- Fm-3m Ag(111) on P61 In2Se3(10-10): ML-r2SCAN+rVV10 (remark: this method failed a lab check) work of separation 0.9 J/m²
- Fm-3m Al(110) on Cmce KO(110): ML-r2SCAN+rVV10 (remark: this method failed a lab check) work of separation 1.4 J/m²
- Bi2Te3(0001) covered by MoSi2(001): ML-r2SCAN+rVV10 (remark: this method failed a lab check) work of separation 0.7 J/m²
- rhombohedral Ga2O3(0001) covered by LiI(111): ML-r2SCAN+rVV10 (remark: this method failed a lab check) work of separation 1.1 J/m²
- cubic Ga(111) covered by BiOCl(001): ML-r2SCAN+rVV10 (remark: this method failed a lab check) work of separation 0.4 J/m²
- LaBr3(10-11) covered by Sr3Sn2O7(100): ML-r2SCAN+rVV10 (remark: this method failed a lab check) work of separation 0.4 J/m²
- Ba3Nb2O8(01-15) covered by PtO2(010): ML-r2SCAN+rVV10 (remark: this method failed a lab check) work of separation 1.8 J/m²
- RbSmO2(10-14) covered by FeAs2(101): ML-r2SCAN+rVV10 (remark: this method failed a lab check) work of separation 0.9 J/m²